Approximate values from a learned model for materials that may not exist

| Compound | Symmetry | Theory | Remark | Highest phonon wavenumber at q = 0 (without LO–TO splitting) [1/cm] |
|---|---|---|---|---|
| Cd2V2O7 | C2/m | ML-PBE0 | without LO-TO splitting | 969 |
| K4TiO4 | P-1 | ML-DFT-HSE06 | without LO-TO splitting | 766 |
| Lu2Hf2O7 | Fd-3m | ML-DFT-r2SCAN | without LO-TO splitting | 804 |
| Rb3Ga5As12H10O44 | P1 | ML-DFT-r2SCAN | without LO-TO splitting | 3431 |
| Sc6BBi2 | Fm-3m, cubic | ML-DFT-r2SCAN | without LO-TO splitting | 463 |
| Fe3CaSi2 | P6/mmm, hexagonal | ML-DFT-r2SCAN | without LO-TO splitting | 396 |
| CuSr2Si2O7 | P-42_1m, tetragonal | ML-DFT-r2SCAN | without LO-TO splitting | 1023 |
| Zn4Be12Mn3Ba4Si9 | P4/mmm, tetragonal | ML-DFT-r2SCAN | without LO-TO splitting | 577 |
| Au3Ni15InCa5 | P2/m, monoclinic | ML-DFT-r2SCAN | without LO-TO splitting | 310 |
| NbLi7O6 | P1, triclinic | ML-DFT-r2SCAN | without LO-TO splitting | 757 |
| Zn3BaAs3 | Pm-3n, cubic | ML-DFT-r2SCAN | without LO-TO splitting | 225 |
| ordered Sn0.125Ge0.875Te | R3m, rhombohedral | ML-DFT-r2SCAN | without LO-TO splitting | 170 |
| InTe9As7 | Pca21 | ML-DFT-r2SCAN | without LO-TO splitting | 218 |
| MgF2 | Fm-3m | ML-r2SCAN+U | without LO-TO splitting | 413 |
| IrMn2CuO6 | Cmmm, orthorhombic | ML-DFT-r2SCAN | without LO-TO splitting | 660 |
| ScMnY2S6 | P2_1/c, monoclinic | ML-DFT-r2SCAN | without LO-TO splitting | 357 |
| Ti3O5 | P-1, triclinic | ML-r2SCAN+U | without LO-TO splitting | 718 |
| Sn3Ag2La2O10 | I4/mmm, tetragonal | ML-DFT-r2SCAN | without LO-TO splitting | 723 |
| CsYBaTeS2 | Cmcm, orthorhombic | ML-r2SCAN+rVV10 | without LO-TO splitting | 284 |
| ZnSc2VO6 | P1 | ML-r2SCAN+U | without LO-TO splitting | 703 |
| Au6Sn3Al8TiY3 | Cmmm, orthorhombic | ML-DFT-r2SCAN | without LO-TO splitting | 324 |
| HgK4Br6 | P4/mnc, tetragonal | ML-r2SCAN+rVV10 | without LO-TO splitting | 178 |
| AgTbBaTe3 | Pm, monoclinic | ML-r2SCAN+rVV10 | without LO-TO splitting | 150 |
| Cs2Pd3US6 | P1 | ML-PBEsol+U | without LO-TO splitting | 366 |